Rough figures, taken from calculations and perturbed at random

crystal & space group & system & method & energy of the -1/-3 transition above the valence band top [eV] \\
\hline
monoclinic HfO2 & P21/c & nearest-neighbor pair of a hydrogen interstitial and carbon substituting for oxygen & approximate HSE06 & 5.15 \\